trigonal KCaAlF6 (space group P-31c)
functional: ML-r2SCAN
modulus of rigidity (G): 19.1 GPa